ML-hybrid DFT (HSE06) predicts that BaCeN₂ in P6₃/mmc, no. 194 has an estimated band gap E_g of 1.5 eV. ML-HSE06+SOC gives the junction between AlAs and Ge₀.₄₀₆₂₅Si₀.₅₉₃₇₅ (substrate: Sn(110)) (remark: this method failed a lab check) a CBM of Si₀.₅₉₃₇₅Ge₀.₄₀₆₂₅ relative to AlAs of -0.7 eV.